- CuAl/AlGaN2(0001) metal-semiconductor junction: ML-r²SCAN with HSE06 band edges (remark: this method failed a lab check) φBp 2.6 eV
- Br6 Ca1 Sr1 Tl2 (space group P21/c, monoclinic): ML-r²SCAN+rVV10 shifted to the HSE06 gap birefringence at 589 nm 0.025
- Fr5 H8 Na5 (space group P-3m1, trigonal): ML-r²SCAN+rVV10 mean atomic volume 26 Å³ per atom
- Co1 Cr2 Fe4 (space group R-3m, rhombohedral): ML-r2SCAN product of resistivity and electron mean free path along the least favourable axis 18 ×10⁻¹⁶ Ω m²